Estimated by a model fitted to DFT

Formula & Method & Remark & Result \\
\hline
I-42m Cu2ZnGeSe4(101) on P-3m1 MgBr2(0001) & surrogate r²SCAN+rVV10 & - & work of interfacial separation 0.16 J/m^2 \\
hexagonal Ti(10$\bar{1}$1) covered by tetragonal CoSn$_{2}$(110) & surrogate r²SCAN+rVV10 & - & work of interfacial separation 3.42 J/m^2 \\
trigonal Ta$_{2}$C(10$\bar{1}$0) covered by tetragonal Co$_{2}$B(101) & surrogate r²SCAN+rVV10 & - & work of interfacial separation 6.06 J/m^2 \\
cubic NbN(100) covered by cubic ErMg(100) & surrogate r²SCAN+rVV10 & - & work of interfacial separation 2.51 J/m^2 \\
I4/mmm Pt2Si(101) on P63/mmc Ti2AlN(0001) & surrogate r²SCAN+rVV10 & - & work of interfacial separation 4.54 J/m^2 \\
P-62m Pt2Ge(10-10) on I4/m Ti5Se4(110) & surrogate r²SCAN+rVV10 & - & work of interfacial separation 1.96 J/m^2 \\
cubic NdPdBi(110) covered by cubic Pt(111) & surrogate r²SCAN+rVV10 & this method failed a lab check: work of separation & work of interfacial separation 3.05 J/m^2 \\
cubic CaF$_{2}$(111) covered by cubic YPd$_{3}$(111) & surrogate r²SCAN+rVV10 & this method failed a lab check: work of separation & work of interfacial separation 0.72 J/m^2 \\
tetragonal Sr$_{3}$Ti$_{2}$O$_{7}$(001) covered by tetragonal AlInP$_{2}$(001) [zincblende (100)] & surrogate r²SCAN+rVV10 & - & work of interfacial separation 1.11 J/m^2 \\
tetragonal TiH$_{2}$(101) covered by tetragonal V$_{3}$B$_{2}$(201) & surrogate r²SCAN+rVV10 & - & work of interfacial separation 3.54 J/m^2 \\
tetragonal TaRu(101) covered by tetragonal MoSi$_{2}$(101) & surrogate r²SCAN+rVV10 & - & work of interfacial separation 4.39 J/m^2 \\
P63/mmc Ti3SiC2(0001) on Pm-3n Nb3Sn(110) & surrogate r²SCAN+rVV10 & - & work of interfacial separation 5.18 J/m^2 \\
cubic Nb(110) covered by cubic PtIn$_{2}$(111) & surrogate r²SCAN+rVV10 & - & work of interfacial separation 2.57 J/m^2 \\
Pmmn Cu3Al(100) on P63/mmc Hf3Al3C5(0001) & surrogate r²SCAN+rVV10 & - & work of interfacial separation 3.02 J/m^2 \\
Os(0001) on YSi(010) (CrB structure) & surrogate r²SCAN+rVV10 & this method has passed no lab check, and failed one on pairs that react & work of separation (WoS) 3 J/m^2 \\
Im-3m Cr(100) on I4/mmm NbGa3(001) & surrogate r²SCAN+rVV10 & - & work of interfacial separation 2.96 J/m^2 \\
cubic HfO$_{2}$(111) covered by hexagonal K$_{3}$Sb(0001) & surrogate r²SCAN+rVV10 & - & work of interfacial separation 0.51 J/m^2 \\
I4/m Nb5Te4(110) on Pnma BaCu2S2(001) & surrogate r²SCAN+rVV10 & this method failed a lab check: work of separation & work of interfacial separation 0.99 J/m^2 \\
hexagonal MgMoN$_{2}$(0001) covered by hexagonal ZnO(11$\bar{2}$0) & surrogate r²SCAN+rVV10 & - & work of interfacial separation 2.26 J/m^2 \\
rhombohedral Ti$_{5}$Al$_{2}$C$_{3}$(0001) covered by cubic Th(100) & surrogate r²SCAN+rVV10 & - & work of interfacial separation 2.82 J/m^2 \\
Fm-3m Cu(110) on Fd-3m LaPt2(110) & surrogate r²SCAN+rVV10 & - & work of interfacial separation 3.02 J/m^2 \\
I41md TaP(101) on P63mc AlN(10-10) & surrogate r²SCAN+rVV10 & this method failed a lab check: work of separation & work of interfacial separation 1.88 J/m^2 \\
trigonal SrSb$_{2}$O$_{6}$(10$\bar{1}$1) covered by tetragonal ZnSnSb$_{2}$(110) & surrogate r²SCAN+rVV10 & - & work of interfacial separation 0.83 J/m^2 \\
tetragonal Sr$_{2}$TiO$_{4}$(001) covered by hexagonal Pt$_{2}$Si$_{3}$(0001) & surrogate r²SCAN+rVV10 & this method failed a lab check: work of separation & work of interfacial separation 1.53 J/m^2 \\